Estimated by a model fitted to DFT

{"compound": "F-43m BN(110) on Fm-3m NaI(100)", "method": "surrogate r2SCAN+rVV10", "work of separation [J/m²]": 0.27}
{"compound": "TbZn(110) (Pm-3m)/Ni3P(110) (I-4)", "method": "surrogate r2SCAN+rVV10", "work of separation [J/m²]": 2.9}
{"compound": "ZrRu(100) (Pm-3m)/La2O2Te(101) (I4/mmm)", "method": "surrogate r2SCAN+rVV10", "remark": "this method failed a lab check: work of separation", "work of separation [J/m²]": 1.54}
{"compound": "VP(10-10) (P63/mmc)/ErAs(100) (Fm-3m)", "method": "surrogate r2SCAN+rVV10", "work of separation [J/m²]": 1.22}
{"compound": "Sc2C(0001) (P-3m1)/RbLaSe2(0001) (R-3m)", "method": "surrogate r2SCAN+rVV10", "remark": "this method failed a lab check: work of separation", "work of separation [J/m²]": 0.3}
{"compound": "Al2O3(01-12) (R-3c)/YAlO3(100) (Pnma)", "method": "surrogate r2SCAN+rVV10", "work of separation [J/m²]": 1.4}
{"compound": "MoO2(100) (P42/mnm)/KPrS2(0001) (R-3m)", "method": "surrogate r2SCAN+rVV10", "remark": "this method failed a lab check: work of separation", "work of separation [J/m²]": 0.44}
{"compound": "Y3Ge4(001) (Cmcm)/Ga(001) (Cmce)", "method": "surrogate r2SCAN+rVV10", "work of separation [J/m²]": 1.64}
{"compound": "Cu2SnTe3(121) (Imm2)/CaPdF6(01-12) (R-3)", "method": "surrogate r2SCAN+rVV10", "remark": "this method failed a lab check: work of separation", "work of separation [J/m²]": 0.77}
{"compound": "Nb(100) (Im-3m)/LaRh2(110) (Fd-3m)", "method": "surrogate r2SCAN+rVV10", "work of separation [J/m²]": 4.21}
{"compound": "Fm-3m CsF(100) on Fm-3m CsH(100)", "method": "surrogate r2SCAN+rVV10", "work of separation [J/m²]": 0.17}
{"compound": "ZnGa2Se4(100) (I-4)/PbTi3O7(100) (P21/m)", "method": "surrogate r2SCAN+rVV10", "work of separation [J/m²]": 0.24}
{"compound": "HfRu(110) (Pm-3m)/YSb(100) (Fm-3m)", "method": "surrogate r2SCAN+rVV10", "work of separation [J/m²]": 2.23}
{"compound": "Zr(10-11) (P63/mmc)/Ta5Si3(101) (I4/mcm)", "method": "surrogate r2SCAN+rVV10", "work of separation [J/m²]": 4.31}
{"compound": "I4/mcm TiSb2(112) on Pm-3m SrTl(111)", "method": "surrogate r2SCAN+rVV10", "work of separation [J/m²]": 1.49}
{"compound": "Au(100) (Fm-3m)/TaO2(110) (P42/mnm)", "method": "surrogate r2SCAN+rVV10", "work of separation [J/m²]": 1.4}
{"compound": "PbO(100) (Pbcm)/Mg2PN3(100) (Cmc21)", "method": "surrogate r2SCAN+rVV10", "work of separation [J/m²]": 0.56}
{"compound": "Ta2AlC(0001) (P63/mmc)/As2Te3(100) (C2/m)", "method": "surrogate r2SCAN+rVV10", "remark": "this method failed a lab check: work of separation", "work of separation [J/m²]": 3.01}
{"compound": "MoSi2(101) (I4/mmm)/BaMg2Sb2(0001) (P-3m1)", "method": "surrogate r2SCAN+rVV10", "remark": "this method failed a lab check: work of separation", "work of separation [J/m²]": 1.45}
{"compound": "MnO2(101) (P42/mnm)/MgMoO4(110) (C2/m)", "method": "surrogate r2SCAN+rVV10", "work of separation [J/m²]": 1.06}
{"compound": "TiRe(110) (Pm-3m)/ZnTe(110) (F-43m)", "method": "surrogate r2SCAN+rVV10", "remark": "this method failed a lab check: work of separation", "work of separation [J/m²]": 2.25}
{"compound": "P6/mmm YCo5(0001) on R-3m PdCoO2(01-15)", "method": "surrogate r2SCAN+rVV10", "work of separation [J/m²]": 3.01}
{"compound": "Pb(001) on HfSi(210) (FeB structure)", "method": "surrogate r2SCAN+rVV10", "remark": "this method has passed no lab check, and failed one on pairs that react", "work of separation [J/m²]": 1.28}
{"compound": "SrTl(110) (Pm-3m)/Hf(0001) (P63/mmc)", "method": "surrogate r2SCAN+rVV10", "work of separation [J/m²]": 2.26}
{"compound": "VTc(110) (Pm-3m)/Hf(10-11) (P63/mmc)", "method": "surrogate r2SCAN+rVV10", "work of separation [J/m²]": 4.65}
{"compound": "Mo(100) (Im-3m)/SnSe(111) (Cmcm)", "method": "surrogate r2SCAN+rVV10", "remark": "this method failed a lab check: work of separation", "work of separation [J/m²]": 3.12}
{"compound": "Ti2O3(0001) (R-3c)/NdMg2(111) (Fd-3m)", "method": "surrogate r2SCAN+rVV10", "work of separation [J/m²]": 2.17}
{"compound": "Pt(111)/WSi-terminated W5Si3(110) stack", "method": "surrogate r2SCAN+rVV10", "remark": "this method has passed no lab check, and failed one on pairs that react", "work of separation [J/m²]": 5.15}
{"compound": "YH2(111) (Fm-3m)/LaZn(100) (Pm-3m)", "method": "surrogate r2SCAN+rVV10", "work of separation [J/m²]": 1.55}
{"compound": "V2AlC(0001) (P63/mmc)/Ag3Sn(001) (Pmmn)", "method": "surrogate r2SCAN+rVV10", "work of separation [J/m²]": 3.45}
{"compound": "SrCN2(01-12) (R-3m)/BaMg2Sb2(10-11) (P-3m1)", "method": "surrogate r2SCAN+rVV10", "work of separation [J/m²]": 0.66}
{"compound": "Mo3Si(111) (Pm-3n)/BAs(111)B (F-43m)", "method": "surrogate r2SCAN+rVV10", "remark": "this method failed a lab check: work of separation", "work of separation [J/m²]": 3.81}